Machine-learning estimates, not calculations

formula  functional  remark  result
TaO2(101) (P42/mnm)/LiNbO2(0001) (P63/mmc) interface  ML-r2SCAN+rVV10  this method failed a lab check: work of separation  work per unit area to separate the interface into two free surfaces 0.93 J m⁻²
Al(111) on top of ZrN(001) (rock salt structure)  ML-r2SCAN+rVV10  this method has passed no lab check, and failed one on pairs that react  reversible work per unit area to separate the interface into two free surfaces 1.82 J m⁻²
CuInSe2(110) (I-42d)/KI(100) (Fm-3m) interface  ML-r2SCAN+rVV10  -  work per unit area to separate the interface into two free surfaces 0.25 J m⁻²
LuIr2(110) (Fd-3m)/Pb(111) (Fm-3m) interface  ML-r2SCAN+rVV10  -  work per unit area to separate the interface into two free surfaces 2.66 J m⁻²